Estimates for ideal, clean interfaces

Al(111) [Fm-3m]/YGe3(001) [Cmcm]
functional: ML-predicted r2SCAN+rVV10
work of separation W_sep: 1.57 J m⁻²

P63/mmc Be(10-11) on Pm-3m NbO(100)
functional: ML-predicted r2SCAN+rVV10
work of separation W_sep: 3.57 J m⁻²

SrMg(110) [Pm-3m]/ZrSiS(001) [P4/nmm]
functional: ML-predicted r2SCAN+rVV10
work of separation W_sep: 1.18 J m⁻²

TlI(010) [Cmcm]/CdS(10-10) [P6_3mc]
functional: ML-predicted r2SCAN+rVV10
work of separation W_sep: 0.36 J m⁻²

TiAl(101) on Mo2N(001) (anti-anatase structure)
functional: ML-predicted r2SCAN+rVV10
remark: this method has passed no lab check, and failed one on pairs that react
work of separation W_sep: 3.63 J m⁻²

HfO2(100) [P4_2/nmc]/ScNiSb(110) [F-43m]
functional: ML-predicted r2SCAN+rVV10
work of separation W_sep: 1.56 J m⁻²

Cmc21 MoP2(010) on P63/mmc BaAgSb(10-12)
functional: ML-predicted r2SCAN+rVV10
remark: this method failed a lab check: work of separation
work of separation W_sep: 1.18 J m⁻²

MnS(100) [Fm-3m]/BaTiF6(10-10) [R-3m]
functional: ML-predicted r2SCAN+rVV10
work of separation W_sep: 0.6 J m⁻²